ML-DD-RSH-CAM gives Al incorporated on the Be sublattice (Al_Be) in Zn2BeO3 (No. 44) (remark: further charges may be stable) a transition level above valence band (+1/0) of 5.10 eV.
ML-DD-RSH-CAM gives antisite Na on the Mo sublattice (Na_Mo) in NaZnMoO4(OH) (No. 62) (remark: further charges may be stable) a transition level above valence band (+1/0) of 2.80 eV.
ML-r2SCAN with HSE06 band edges predicts that Mo on Ge's site in SrGeMoO6 (P312) (remark: further charges may be stable) has a transition level above valence band (+1/0) of 2.86 eV.
ML-HSE06 predicts that F on Se's site in RuMo2Se4 (P-1) (remark: further charges may be stable) has a transition level above valence band (+1/0) of 0.74 eV.
ML-r2SCAN with HSE06 band edges predicts that S incorporated on the O sublattice (S_O) in BaSr2MgSi2O8 (No. 164) (remark: further charges may be stable) has a transition level above valence band (+1/0) of 1.19 eV.
ML-r2SCAN with HSE06 band edges predicts that interstitial Li in Ag3AuS2 (I4132) (remark: further charges may be stable) has a transition level above valence band (+1/0) of 1.26 eV.
ML-r2SCAN with HSE06 band edges predicts that an O self-interstitial (O_i) in zircon-type PrVO4 (remark: further charges may be stable; 4f levels left out) has a transition level above valence band (+1/0) of 1.03 eV.
ML-HSE06 gives Co on Ga's site in Ga2O3 (Pbcn) (remark: further charges may be stable) a transition level above valence band (+1/0) of 1.04 eV.
ML-r2SCAN with HSE06 band edges predicts that Sm incorporated on the Na sublattice (Sm_Na) in NaBeN (No. 129) (remark: further charges may be stable; 4f levels left out) has a transition level above valence band (+1/0) of 2.95 eV.
ML-DD-RSH-CAM gives Se incorporated on the P sublattice (Se_P) in NaP (No. 19) (remark: further charges may be stable) a transition level above valence band (+1/0) of 0.86 eV.
ML-HSE06 predicts that Si incorporated on the Al sublattice (Si_Al) in cubic AlN (No. 216) (remark: further charges may be stable) has a transition level above valence band (+1/0) of 4.47 eV.
ML-r2SCAN+rVV10 with HSE06 band edges gives antisite O on the As sublattice (O_As) in SiAs4O8 (No. 216) (remark: further charges may be stable) a transition level above valence band (+1/0) of 1.11 eV.
ML-HSE06 predicts that a P vacancy defect (Vac_P) in Cd2TiSiP4 (No. 82) (remark: further charges may be stable) has a transition level above valence band (+1/0) of 0.94 eV.
ML-r2SCAN with HSE06 band edges gives a Hf self-interstitial (Hf_i) in Hf6InBN10 (No. 55) (remark: further charges may be stable) a transition level above valence band (+1/0) of 1.93 eV.
ML-r2SCAN+rVV10 with HSE06 band edges predicts that Br incorporated on the S sublattice (Br_S) in W3Se2S14 (No. 1) (remark: further charges may be stable) has a transition level above valence band (+1/0) of 0.49 eV.
ML-r2SCAN with HSE06 band edges predicts that W on Ta's site in SnTa2O6 (C2/c) (remark: further charges may be stable) has a transition level above valence band (+1/0) of 1.86 eV.
ML-HSE06 gives a Ga vacancy defect (Vac_Ga) in Ga2AlP3 (No. 9) (remark: further charges may be stable) a transition level above valence band (+1/0) of 0.77 eV.
ML-r2SCAN with HSE06 band edges predicts that Ga on Te's site in AgGaTe2 (Pna21) (remark: further charges may be stable) has a transition level above valence band (+1/0) of 0.39 eV.
ML-HSE06 gives Fe incorporated on the Ca sublattice (Fe_Ca) in CaGeS3 (No. 62) (remark: further charges may be stable) a transition level above valence band (+1/0) of 0.52 eV.
ML-r2SCAN with HSE06 band edges gives Br incorporated on the O sublattice (Br_O) in Cd5OS4 (No. 119) (remark: further charges may be stable) a transition level above valence band (+1/0) of 1.73 eV.
ML-HSE06 predicts that antisite O on the Tc sublattice (O_Tc) in pyrochlore Nd2Tc2O7 (remark: further charges may be stable; 4f levels left out) has a transition level above valence band (+1/0) of 0.78 eV.
ML-r2SCAN with HSE06 band edges gives an interstitial H atom (H_i) in SrRuO5 (No. 9) (remark: further charges may be stable) a transition level above valence band (+1/0) of 1.45 eV.
ML-r2SCAN with HSE06 band edges predicts that a Bi vacancy defect (Vac_Bi) in Y3Lu2Bi10Cl5O20 (No. 143) (remark: further charges may be stable) has a transition level above valence band (+1/0) of 0.68 eV.
ML-r2SCAN with HSE06 band edges predicts that Si on Sb's site in Na3SbO4 (P2/c) (remark: further charges may be stable) has a transition level above valence band (+1/0) of 1.39 eV.